Task: estimate the ML-r2SCAN meta-GGA result for orthorhombic Ca6Zn2Al (010) (Immm).
Answer: work function φ 2.8 eV

Q: What does ML-HSE06+SOC give for MgS/GaAs0.125P0.875 on GaAs(001) (remark: this method failed a lab check)?
A: The conduction band step from MgS to GaAs0.125P0.875 is -0.5 eV.